a-Ta0.8Hf0.2O2.4/Si3Ge interface by ML-r2SCAN with hybrid band edges (remark: a learned potential made the glass; this method failed a lab check) → CBO (Ta0.8Hf0.2O2.4 relative to Si3Ge) 0.93 eV
a-Nb2O5/Si3Ge interface by ML-r2SCAN with hybrid band edges (remark: a learned potential made the glass; this method failed a lab check) → CBO (Nb2O5 relative to Si3Ge) 0.30 eV